According to ML-r2SCAN+rVV10, CuAu(101) deposited on dititanium nitride (111) (remark: this method failed a lab check) has an interfacial cleavage energy of 2.70 J/m^2.

According to ML-r2SCAN+rVV10, Ir(001) on VC(001) (rock salt structure) (remark: this method failed a lab check) has an interfacial cleavage energy of 3.91 J/m^2.

At the ML-r2SCAN+rVV10 level, cobalt(0001) deposited on molybdenum disilicide (101) (remark: this method failed a lab check) shows an interfacial cleavage energy of 4.09 J/m^2.

At the ML-r2SCAN+rVV10 level, nickel(001) deposited on lanthanum indate (001) (remark: this method failed a lab check) shows an interfacial cleavage energy of 2.14 J/m^2.

At the ML-r2SCAN+rVV10 level, vanadium(110) deposited on hafnium carbide (001) (remark: this method failed a lab check) shows an interfacial cleavage energy of 3.60 J/m^2.

According to ML-r2SCAN+rVV10, titanium aluminide (101) deposited on Mo-terminated strontium molybdate(IV) (001) (remark: this method failed a lab check) has an interfacial cleavage energy of 2.82 J/m^2.

According to ML-r2SCAN+rVV10, iridium(111) deposited on C-terminated molybdenum monocarbide (0001) (remark: this method failed a lab check) has an interfacial cleavage energy of 5.78 J/m^2.

At the ML-r2SCAN+rVV10 level, Au(001) on La2SiO5(−101) (X1 oxyorthosilicate structure) (remark: this method failed a lab check) shows an interfacial cleavage energy of 0.80 J/m^2.

At the ML-r2SCAN+rVV10 level, Sn(100) on Ga-ended Ti2GaC(0001) (211 MAX structure) (remark: this method failed a lab check) shows an interfacial cleavage energy of 1.47 J/m^2.

According to ML-r2SCAN+rVV10, silver(111) deposited on divanadium carbide (110) (remark: this method failed a lab check) has an interfacial cleavage energy of 2.54 J/m^2.

According to ML-r2SCAN+rVV10, titanium nitride (001) deposited on Ta-terminated tantalum diboride (0001) (remark: this method failed a lab check) has an interfacial cleavage energy of 3.08 J/m^2.

According to ML-r2SCAN+rVV10, aluminum(111) deposited on lanthanum aluminate (10−10) (remark: this method failed a lab check) has an interfacial cleavage energy of 0.99 J/m^2.

According to ML-r2SCAN+rVV10, nickel monoaluminide (110) deposited on TiAl-terminated Ti3AlN(111) (remark: this method failed a lab check) has an interfacial cleavage energy of 4.02 J/m^2.

At the ML-r2SCAN+rVV10 level, Ni(111) on SnO(001) (litharge structure) (remark: this method failed a lab check) shows an interfacial cleavage energy of 1.75 J/m^2.

According to ML-r2SCAN+rVV10, CuPd(110) deposited on Ti-terminated Ti2GaC(0001) (remark: this method failed a lab check) has an interfacial cleavage energy of 4.88 J/m^2.

At the ML-r2SCAN+rVV10 level, tin(100) deposited on calcium fluoride (110) (remark: this method failed a lab check) shows an interfacial cleavage energy of 0.33 J/m^2.

According to ML-r2SCAN+rVV10, Cr(110) on C-ended Ti3AlC(001) (antiperovskite structure) (remark: this method failed a lab check) has an interfacial cleavage energy of 3.73 J/m^2.

According to ML-r2SCAN+rVV10, iron(110) deposited on Ti-terminated Ti2GaC(0001) (remark: this method failed a lab check) has an interfacial cleavage energy of 4.90 J/m^2.

According to ML-r2SCAN+rVV10, platinum(111) deposited on bismuth oxychloride (001) (remark: this method failed a lab check) has an interfacial cleavage energy of 0.47 J/m^2.

At the ML-r2SCAN+rVV10 level, CuAu(101) deposited on strontium fluoride (110) (remark: this method failed a lab check) shows an interfacial cleavage energy of 0.46 J/m^2.

According to ML-r2SCAN+rVV10, niobium(110) deposited on TaN-terminated ε-TaN-structured tantalum nitride (0001) (remark: this method failed a lab check) has an interfacial cleavage energy of 4.47 J/m^2.

At the ML-r2SCAN+rVV10 level, Pd(001) on HfO2(001) (tetragonal zirconia structure) (remark: this method failed a lab check) shows an interfacial cleavage energy of 1.31 J/m^2.

According to ML-r2SCAN+rVV10, Hf(0001) on TiC(001) (rock salt structure) (remark: this method failed a lab check) has an interfacial cleavage energy of 3.68 J/m^2.

According to ML-r2SCAN+rVV10, iron(110) deposited on diniobium carbide (01−11) (remark: this method failed a lab check) has an interfacial cleavage energy of 4.09 J/m^2.

According to ML-r2SCAN+rVV10, rhodium(111) deposited on yttrium tantalate (010) (remark: this method failed a lab check) has an interfacial cleavage energy of 0.92 J/m^2.

At the ML-r2SCAN+rVV10 level, RuAl(110) on NiSi2(110) (fluorite structure) (remark: this method failed a lab check) shows an interfacial cleavage energy of 3.84 J/m^2.

According to ML-r2SCAN+rVV10, lead(001) deposited on Ta-terminated ditantalum boride (001) (remark: this method failed a lab check) has an interfacial cleavage energy of 2.45 J/m^2.

According to ML-r2SCAN+rVV10, beryllium(0001) deposited on Al-terminated Nb2AlC(0001) (remark: this method failed a lab check) has an interfacial cleavage energy of 3.02 J/m^2.

According to ML-r2SCAN+rVV10, bismuth(0001) deposited on Li-terminated lithium aluminate (101) (remark: this method failed a lab check) has an interfacial cleavage energy of 0.25 J/m^2.

At the ML-r2SCAN+rVV10 level, gold(111) deposited on potassium bromide (001) (remark: this method failed a lab check) shows an interfacial cleavage energy of 0.42 J/m^2.

At the ML-r2SCAN+rVV10 level, platinum(001) deposited on lanthanum aluminate (10−14) (remark: this method failed a lab check) shows an interfacial cleavage energy of 1.52 J/m^2.

At the ML-r2SCAN+rVV10 level, CuPd(110) on ZrC(110) (rock salt structure) (remark: this method failed a lab check) shows an interfacial cleavage energy of 3.79 J/m^2.